To the reader: each result here is what a machine-learned model estimates the named functional would give, not a calculation or measurement. Some random noise has been added.

For Ti substituting for In with Sb at a site normally held by In as its nearest neighbour in InP (remark: all defects neutral), the surrogate HSE06 pairwise binding energy is 0.4 eV.
What does surrogate HSE06 give for the association energy (energy released on pairing, with all species neutral) of the nearest-neighbour pair of one F atom in place of a host Ge atom and Zr at a site normally held by Si in SiGe? about 3.06 eV.
Based on surrogate r2SCAN, the relaxed work of separation (cost per unit area of detaching the film, with the impurity on the more favourable face) for V(110) bonded to bixbyite-type Y2O3(110) with 8.8 H atoms per square nanometre in between (remark: not checked against measurements) is estimated at about 1.0 J/m².
System: substitutional N on the Sb site with Pd occupying one Ga site as its nearest neighbour in zinc-blende GaSb (remark: all defects neutral); functional: surrogate HSE06; pairwise binding energy: about 0.46 eV.
